Surrogate-model predictions for known or invented materials.

At the ML-r²SCAN level, La2Fe4Cu4Si5W7 (Amm2) shows a resistivity ρ at 300 K of 138 micro-ohm cm. At the ML-PBEsol + SOC level, In₃SbSe₂ (Immm) shows a resistivity ρ at 300 K of 21.4 micro-ohm cm. According to ML-PBEsol, NbCo₆In₆ (P6/mmm) has a resistivity ρ at 300 K of 81 micro-ohm cm. At the ML-r²SCAN level, CaIrAl₆ (P4/mmm) shows a resistivity ρ at 300 K of 14.7 micro-ohm cm. At the ML-r²SCAN level, LaIn₂ (Fd3̄m) shows a resistivity ρ at 300 K of 49 micro-ohm cm. According to ML-r²SCAN, Y₄SbTeSe₂ (Pbcn) has a resistivity ρ at 300 K of 47 micro-ohm cm. According to ML-r²SCAN, ScCu3Al2 (P-3m1) has a resistivity ρ at 300 K of 16.2 micro-ohm cm. At the ML-r²SCAN level, VCrGe₂ (C2/m) shows a resistivity ρ at 300 K of 91 micro-ohm cm. At the ML-r²SCAN level, LuTe₂ (Fd3̄m) shows a resistivity ρ at 300 K of 59 micro-ohm cm. According to ML-PBEsol + SOC, Sc₆GeAs₃S₂ (C2/m) has a resistivity ρ at 300 K of 18.4 micro-ohm cm. At the ML-r²SCAN level, V₇Sn (I4/mmm) shows a resistivity ρ at 300 K of 108 micro-ohm cm. At the ML-PBEsol level, NbMo₁₄Cr (P4/mmm) shows a resistivity ρ at 300 K of 8.2 micro-ohm cm.